Machine-learning estimates, not calculations

surrogate DFT-HSE06 run on zinc-blende SiGe in F-43m, N on Ge's site next to interstitial F, an ordered alloy (remark: shallow levels aren't counted) finished: transition level above valence band (0/-2) = 1.08 eV
ML-predicted DFT-r2SCAN run on indium(III) phosphide, Nb hopping between interstitial positions, doubly positive finished: migration barrier = 1.56 eV
ML-estimated DFT-HSE06 run on wurtzite AlN in P63mc, vacancy of N next to interstitial Cl finished: binding energy (positive if they attract) (v_N(-1) + Cl_i(-1) → v_N–Cl_i(-2)) = 1.48 eV
ML-estimated DFT-HSE06 run on monoclinic HfO2 in P21/c, Li on Hf's site next to Ta on Hf's site (remark: shallow levels aren't counted) finished: transition level above valence band (-2/-3) = 5.27 eV
ML-estimated DFT-HSE06 run on monoclinic gallia, Ca–Nb complex (Ca_Ga–Nb_Ga) finished: binding energy (positive if they attract) (Ca_Ga(-1) + Nb_Ga(+2) → Ca_Ga–Nb_Ga(+1)) = 1.07 eV
ML-predicted DFT-HSE06 run on zinc(II) oxide, Ge–Zn complex (Ge_Zn–Zn_i) finished: binding energy (positive if they attract) (Fermi level at mid-gap) = -1.58 eV
estimated DFT-HSE06 run on 2H-WS2 in P63/mmc, Si on W's site next to Sn on W's site finished: binding energy (positive if they attract) (Si_W(-1) + Sn_W(-2) → Si_W–Sn_W(-3)) = -0.59 eV
ML-predicted DFT-r2SCAN run on ZnSe in F-43m, I migration by the vacancy mechanism, zinc-blende, on Se's site, paired with a vacancy of Se, charge +1 finished: migration barrier = 2.38 eV